Surrogate-model predictions

Crystal	Theory	Remark	Result
cubic HfB$_{12}$(100) on cubic CsH(100)	surrogate r2SCAN+rVV10	this method failed a lab check: work of separation	work per unit area to separate the interface into two free surfaces 0.69 J/m2
B32 LiGa(111) on tetragonal SnO(001)	surrogate r2SCAN+rVV10	this method failed a lab check: work of separation	work per unit area to separate the interface into two free surfaces 0.39 J/m2
CrB-type NiB(010) on orthorhombic Nb$_{2}$C(201)	surrogate r2SCAN+rVV10	-	work per unit area to separate the interface into two free surfaces 4.08 J/m2
cubic ThO$_{2}$(111) on sillenite-type Bi$_{12}$SiO$_{20}$(110)	surrogate r2SCAN+rVV10	-	work per unit area to separate the interface into two free surfaces 0.66 J/m2
monoclinic TiO(001) on γ-Mg$_{2}$GeO$_{4}$(111)	surrogate r2SCAN+rVV10	this method failed a lab check: work of separation	work per unit area to separate the interface into two free surfaces 2.41 J/m2
P-31c Ti3O(10-10) on P213 PdGa(100)	surrogate r2SCAN+rVV10	-	work per unit area to separate the interface into two free surfaces 3.33 J/m2
cubic GaN(110) on cubic SrTiO$_{3}$(110)	surrogate r2SCAN+rVV10	-	work per unit area to separate the interface into two free surfaces 1.58 J/m2
Ag(001) on Sn-ended Zr2SnC(0001) (211 MAX structure)	surrogate r2SCAN+rVV10	this method has passed no lab check, and failed one on pairs that react	reversible work per unit area to separate the interface into two free surfaces 2.01 J/m2